Surrogate-model predictions for known or invented materials:

## TmTa4B10 (Cmmm, no. 65)
ML-DFT-r2SCAN results
phonon-limited resistivity at 300 K: 13.6 μΩ cm

## NbVW2S8 (I4/mmm)
ML-DFT-r2SCAN results
phonon-limited resistivity at 300 K: 76 μΩ cm